Surrogate-model predictions

Hf5Si3(10-10)/HoNiSb(110) / surrogate r2SCAN+rVV10 (remark: this method failed a lab check: work of separation) / interfacial work of separation: 2.83 J m⁻²
Fd-3m ZrMo2(111) on Fm-3m HgF2(100) / surrogate r2SCAN+rVV10 (remark: this method failed a lab check: work of separation) / interfacial work of separation: 5.31 J m⁻²
Pm-3m CuAu3(110) on F-43m NbFeSb(110) / surrogate r2SCAN+rVV10 (remark: this method failed a lab check: work of separation) / interfacial work of separation: 2.84 J m⁻²
Ni(100)/BaSiF6(11-20) / surrogate r2SCAN+rVV10 (remark: this method failed a lab check: work of separation) / interfacial work of separation: 0.45 J m⁻²
Cr2AlC(0001)/SrMg2As2(10-11) / surrogate r2SCAN+rVV10 (remark: this method failed a lab check: work of separation) / interfacial work of separation: 1.83 J m⁻²
SnSe2(0001)/TlF3(101) / surrogate r2SCAN+rVV10 / interfacial work of separation: 0.39 J m⁻²
Ag(111)/Nb3Te(110) / surrogate r2SCAN+rVV10 / interfacial work of separation: 2.99 J m⁻²
R-3m Ba2NF(10-14) on Pnma LaInO3(001) / surrogate r2SCAN+rVV10 / interfacial work of separation: 1.01 J m⁻²